Machine-learning estimates, not calculations

## h-boron nitride, Y(B)–H(i) complex
ML-predicted HSE06 results
binding energy (positive if they attract) (between neutral defects): 1.83 eV

## 4H-SiC (P63mc), S on Si's site next to interstitial Fe
ML-predicted HSE06 results
binding energy (positive if they attract) (between neutral defects): 1.09 eV

## zinc blende gallium arsenide, Cd(Ga)–Na(Ga) complex
surrogate HSE06 results
binding energy (positive if they attract) (Cd_Ga(-1) + Na_Ga(0) → Cd_Ga–Na_Ga(-1)): 0.16 eV

## diamond cubic silicon, As(Si)–Pd(Si) complex
ML-predicted HSE06 results
binding energy (positive if they attract) (As_Si(+1) + Pd_Si(-1) + e⁻ → As_Si–Pd_Si(-1)): 0.89 eV